formula	symmetry	method	remark	result
Bi2InO6	P321	ML-r²SCAN	-	bulk elastic modulus 137 GPa
non-crystalline La0.5Hf0.22Ti0.16Si0.12O1.75	-	ML-r2SCAN with HSE06's shift	a learned potential made the glass; this method failed a lab check	estimated Tauc bandgap E_g 4.7 eV
non-crystalline Zr0.49Ti0.28La0.23OxNy (N/(N+O) = 0.37)	-	ML-r2SCAN with HSE06's shift	a learned potential made the glass; this method failed a lab check	estimated Tauc bandgap E_g 3.2 eV
La8GaSc5Al2O24	P-1	ML-r²SCAN	-	electronic dielectric permittivity ε_el (r2SCAN meta-GGA) 4.6